Estimates from a network trained on simulations for materials that may not exist (not simulated directly):

Formula; Symmetry; System; Theory; Remark; Result
Rb4LiPu3O12; I4/m; -; ML-r²SCAN+U; -; Weiss temperature 38 K
ZrPtCu; I4mm; -; ML-r2SCAN meta-GGA; -; interband imaginary permittivity ε″ at 1.25 eV 13.5
Bi2S3 (bismuth sulfide); C2/m; bismuth vacancy (VBi), in the growth environment that most promotes this defect; ML-r²SCAN+rVV10 with HSE06 band edges; further charges may be stable; E_form at the VBM (q = +1) 0.62 eV
Cs2SnB2AsH7; P-1; -; ML-r²SCAN+rVV10; -; mean atomic volume 18.2 Å³ per atom
BiRuTe; P21/c; -; ML-r2SCAN meta-GGA; -; estimated E_g^dir 0.75 eV
interface between Au(001) and Nb2O5(100) (B-type pentoxide type); -; -; ML-r²SCAN+rVV10; this method failed a lab check; work of adhesion (capped at twice the metal surface energy) 0.61 J/m^2
MnNi2Gd; Pnma; -; ML-r2SCAN meta-GGA; -; resistivity × MFP along the best axis 19.1 ×10⁻¹⁶ Ω m²
Sr2SiO4 (strontium orthosilicate); P21/c; samarium replacing strontium (SmSr); ML-r²SCAN with HSE06 band edges; "further charges may be stable; 4f levels left out"; transition level ε(0/+1) measured down from the CBM 0.72 eV
Ca6Cu5P; Cmmm; -; ML-r2SCAN meta-GGA; -; reflectivity (450 nm) 45.1 %
La3Al2; Immm; -; ML-r2SCAN meta-GGA; -; interband imaginary permittivity ε″ at 0.75 eV 42.6
NbInRh6; Cmmm; -; ML-r2SCAN meta-GGA; -; C44 141.7 GPa
RhSb5; I4/mcm; -; ML-r2SCAN meta-GGA; -; reflectivity (450 nm) 62.9 %
LaTeH; P4/nmm; -; ML-r²SCAN+rVV10; -; modulus of hydrostatic compression 55 GPa
C2H5O3Re; P21/c; -; ML-r²SCAN shifted to the HSE06 gap; -; optical absorption coefficient for vertical transitions at a wavelength of 589 nm 0.0 per μm
CsTm(SO4)2; R-3; -; ML-r²SCAN shifted to the HSE06 gap; -; refractive index at 589 nm 1.60
Zn0.8125Cd0.1875S0.625Se0.375/AlAs1−xPx (x = 0.75) heterostructure (substrate: GaAs(001)); -; -; ML-HSE06 with spin–orbit coupling; -; estimated E_g(Zn0.8125Cd0.1875S0.625Se0.375) 2.43 eV